Machine-learning estimates, not calculations

At the surrogate DFT (r2SCAN) level, interstitial Al diffusion in ZnO (zinc oxide) (#186) (wurtzite, +1 charge state) shows a migration barrier of 1.19 eV.